Properties predicted by machine learning.

With ML-r2SCAN+rVV10, we obtain for C2/m TaSb2(001) on P312 SrGeTeO6(0001) (remark: this method failed a lab check) a work of separation of 1.31 J m-2.
With ML-DFT-r2SCAN, we obtain for BaZrCu (Cmcm) an estimated bandgap of 0.00 eV.
With ML-r2SCAN with HSE06 band edges, we obtain for v(Gd) in Gd3SbO7 (C2221, #20) (defect formation energy minimized over growth conditions) (remark: further charges may be stable) a formation energy with the Fermi level at midgap of 1.77 eV.
With ML-r2SCAN+rVV10 with HSE06 band edges, we obtain for a P41212 Ti5Si4(001) contact on P21/m Zn3Mo2O9(001) (remark: this method failed a lab check) an Ec − EF at the interface of 1.07 eV.